According to ML-r²SCAN with HSE06 band edges, Fe on Zn's site in ZnAl2O4 (Fd-3m) (remark: further charges may be stable) has a trap level Et − Ev (+1/0) of 3.39 eV.
At the ML-r²SCAN with HSE06 band edges level, a nitrogen-for-oxygen substitution (N_O) in MgCO2 (R-3m) (remark: further charges may be stable) shows a trap level Et − Ev (+1/0) of 0.94 eV.
According to ML-HSE06 hybrid DFT, Sr on Gd's site in SrGd2Si3O10 (P21/m) (remark: further charges may be stable) has a trap level Et − Ev (+1/0) of 0.24 eV.
According to ML-r²SCAN with HSE06 band edges, a gallium-on-selenium antisite (Ga_Se) in LiGaSe2 (I-42d) (remark: further charges may be stable) has a trap level Et − Ev (+1/0) of 1.68 eV.
According to ML-HSE06 hybrid DFT, a native tellurium interstitial (Te_i) in BeCdTe2 (Pmc21) (remark: further charges may be stable) has a trap level Et − Ev (+1/0) of 0.21 eV.
According to ML-HSE06 hybrid DFT, a vanadium-for-yttrium substitution in YCuSe2 (C2/m) (remark: further charges may be stable) has a trap level Et − Ev (+1/0) of 0.01 eV.
At the ML-r²SCAN with HSE06 band edges level, a native terbium interstitial (Tb_i) in Tb2O3 (R-3c) (remark: further charges may be stable; 4f levels left out) shows a trap level Et − Ev (+1/0) of 5.22 eV.
According to ML-HSE06 hybrid DFT, a native antimony interstitial (Sb_i) in K8FeSb7S16 (P-1) (remark: further charges may be stable) has a trap level Et − Ev (+1/0) of 1.16 eV.
At the ML-r²SCAN with HSE06 band edges level, a nitrogen-for-oxygen substitution (N_O) in LuSbO4 (C2/m) (remark: further charges may be stable) shows a trap level Et − Ev (+1/0) of 0.92 eV.
According to ML-r²SCAN+rVV10 with HSE06 band edges, Sn on In's site in BiIn3S4 (Cc) (remark: further charges may be stable) has a trap level Et − Ev (+1/0) of 1.16 eV.
At the ML-DD-RSH-CAM level, the hydrogen interstitial (H_i) in BaAu2P4 (Fddd) (remark: further charges may be stable) shows a trap level Et − Ev (+1/0) of 0.64 eV.
According to ML-r²SCAN with HSE06 band edges, a niobium-for-hafnium substitution (Nb_Hf) in KNa3Hf2O6 (P63/mcm) (remark: further charges may be stable) has a trap level Et − Ev (+1/0) of 4.03 eV.
According to ML-r²SCAN+rVV10 with HSE06 band edges, a lanthanum-for-mercury substitution (La_Hg) in MgHg2CdTe4 (I-42m) (remark: further charges may be stable) has a trap level Et − Ev (+1/0) of 1.12 eV.
At the ML-DD-RSH-CAM level, O vacancy in Ba3Tm4O9 (R-3m) (remark: further charges may be stable; 4f levels left out) shows a trap level Et − Ev (+1/0) of 4.89 eV.
At the ML-HSE06 hybrid DFT level, an indium-for-cadmium substitution (In_Cd) in wurtzite-stannite Cu2CdSiS4 (remark: further charges may be stable) shows a trap level Et − Ev (+1/0) of 1.65 eV.
According to ML-r²SCAN with HSE06 band edges, an iron-on-dysprosium substitution in cubic dysprosium(III) oxide (remark: further charges may be stable; 4f levels left out) has a trap level Et − Ev (+1/0) of 1.12 eV.